W (Pm-3n), dilute Bi solute by ML-r2SCAN meta-GGA -> enthalpy of solution from the pure element 3.85 eV
K1 O8 P1 S2 (P-3) by ML-r2SCAN+U and HSE06 -> ε_inf 2.42
Cs4BBr5 (C2/m) by ML-r2SCAN+rVV10 -> m_h* 9.9 m0
amorphous Hf39La34Ge20Zr7 oxide by ML-r2SCAN+rVV10 (remark: a learned potential made the glass) -> formation energy relative to the pure elements -3.37 eV atom⁻¹
NbO on O-terminated diamond(110) by ML-r2SCAN with HSE06 band edges (remark: this method failed a lab check) -> n-type SBH 3.37 eV
Ga2 Mg1 O5 Sr1 (P21/c) by ML-HSE06 hybrid DFT -> ε_inf 3.09
Gd2 Mo1 S4 Se2 (P3) by ML-r2SCAN meta-GGA -> formation enthalpy -1.49 eV atom⁻¹
K3 Te4 (R-3m) by ML-PBEsol + spin-orbit coupling -> electron-phonon resistivity at 300 K 57 μΩ·cm
Ba1 Cu4 P2 Sn1 (P4/mmm) by ML-DFT (PBEsol) -> K_0 79 GPa
Mg2PoO (R-3m), O and Po on each other's sites, charge: 0 by ML-r2SCAN meta-GGA -> swap energy ΔE_swap for two nearby atoms 2.24 eV
In0.6875Al0.3125As0.3125P0.6875/Hg0.5Zn0.5S0.3125Se0.6875 interface on In0.625Al0.375P(001) by ML-HSE06 + spin-orbit coupling (remark: this method failed a lab check) -> valence-band edge of In0.6875Al0.3125As0.3125P0.6875 above that of Hg0.5Zn0.5S0.3125Se0.6875 0.16 eV
K4 S6 Si6 Te9 (Cc) by ML-r2SCAN+rVV10 -> m_h* 3.4 m0
As1 Cu1 Ga2 S2 (I-4m2), Ga antisite on the Cu site (Ga_Cu) by ML-r2SCAN with HSE06 band edges (remark: further charges may be stable) -> charge-state transition level (+1/0) referenced to the VBM 1.10 eV
non-crystalline Si0.5B0.5O0.667N0.722 by ML-r2SCAN+rVV10 (remark: a learned potential made the glass) -> gravimetric density 2.32 g/cm³
Ba1 Cu1 O3 Y1 (P-1) by ML-r2SCANh -> ε_s 13.5
Gd1 K1 Na1 S4 Sc1 (P2/m), Gd antisite on the K site (Gd_K), Δμ at the growth limit of lowest defect ΔH_f by ML-r2SCAN+rVV10 with HSE06 band edges (remark: further charges may be stable) -> defect formation energy at mid-gap -1.29 eV